Please note that all values here are machine-learned estimates of the indicated method's results, not actual calculations or measurements. Some random noise has been added.

When the titanium interstitial bound to the vacancy-dopant cluster C4V in diamond cubic silicon (No. 227) is treated with ML-estimated DFT-HSE06, the sequential binding energy (energy with which the preformed neutral cluster holds one further neutral interstitial) is 3.7 eV.
In ML-estimated DFT-r2SCAN, the energy of segregation (dopant at the optimal interface site minus dopant in the semiconductor) associated with silicon at a site normally held by Ge sitting between the ScSi film and the Ge(110) surface (remark: an idealized interface) is -0.2 eV.
System: a vacancy of W next to Sn on W's site in 2H-WS2 (P63/mmc); functional: ML-estimated DFT-HSE06; binding energy (neutral defects, energy released on pairing): 0.5 eV.
The value we adopt for the ML-estimated DFT-HSE06 incremental interstitial binding energy of Si-I containing a single carbon interstitial attached to the vacancy-centred P3V cluster (remark: all defects neutral) is 2.3 eV.
ML-estimated DFT-r2SCAN predicts the relaxed work of separation (impurity left on the energetically preferred surface) for an overlayer of Pt(111) on LiNbO3(11-20) with an amount of hydrogen equivalent to 2/3 ML at the buried interface (remark: not checked against measurements) to be about 0.2 J m-2.
ML-estimated DFT-HSE06 predicts the binding energy (positive if they attract) (between neutral defects) for a vacancy of Be next to Bi on Be's site in wurtzite BeO (P63mc) to be 7.9 eV.
The ML-estimated DFT-HSE06 prediction for the binding energy E_b (energy cost of separating the pair) for neutral defects of the Ti_Be–Pdᵢ center in bromellite (beryllium oxide) is 1.84 eV.
As for a defect pair of Ti in an interstitial position and S in an interstitial position in Ge, the Eb for neutral pair from neutral constituents (positive = bound) with ML-estimated DFT-HSE06 comes out at about 0.88 eV.
